formula & space group & system & functional & remark & formation energy (E$_{F}$ = E$_{g}$/2) [eV] \\
\hline
Ba2 Ga1 Te5 Y1 & Cmc2$_{1}$ & vanadium incorporated on the gallium sublattice, in the growth that favours it most & ML-r2SCAN+rVV10 with HSE06 band edges & further charges may be stable & 0.56 \\